Estimates, from a fitted model

For each compound: ML-estimated dielectric constant; ML-estimated melting point [K]
Cs$_3$TbPBr$_9$ 8.3 922
LiY3NbCO9 16.7 1774
Ga$_2$Te$_4$Se$_{11}$ 22.3 700
GaPH$_5$NO$_5$ 6.3 743
ZrSi$_2$H$_2$O$_7$ 7.9 1298
TaS$_2$F 31.7 1248
Ta$_3$Dy$_7$Mn$_4$Ti$_3$O$_{32}$ 23.3 1946
NiWO$_3$ (Pnma) 13.1 1702